Estimated by a model fitted to DFT

According to surrogate r2SCAN+rVV10, P63mc BeO(10-10) on Amm2 La4O4Se3(100) has a W_sep of 0.65 J/m^2.
According to surrogate r2SCAN+rVV10, a hafnium diboride (101̄1) [P6/mmm]/tantalum(111) [Im3̄m] stack has a W_sep of 4.33 J/m^2.
At the surrogate r2SCAN+rVV10 level, Sb(0001) on ZrC(001) (rock salt structure) (remark: this method has passed no lab check, and failed one on pairs that react) shows a W_sep of 0.77 J/m^2.
At the surrogate r2SCAN+rVV10 level, a Ti₃InN(100) [Pm3̄m]/vanadium nitride (100) [Fm3̄m] stack shows a W_sep of 4.68 J/m^2.
According to surrogate r2SCAN+rVV10, P6/mmm TaB2(10-11) on Fm-3m K2S(110) (remark: this method failed a lab check: work of separation) has a W_sep of 0.76 J/m^2.
According to surrogate r2SCAN+rVV10, a PaAs₂(001) [P4/nmm]/Al₅C₃N(0001) [P6₃/mmc] stack (remark: this method failed a lab check: work of separation) has a W_sep of 0.57 J/m^2.
At the surrogate r2SCAN+rVV10 level, the magnesium diboride (101̄1) (aluminium diboride structure)/cerium(111) interface (remark: this method has passed no lab check, and failed one on pairs that react) shows a W_sep of 2.86 J/m^2.
According to surrogate r2SCAN+rVV10, an Ir₃Si(101) [I4/mcm]/cobalt(111) [Fm3̄m] stack has a W_sep of 4.38 J/m^2.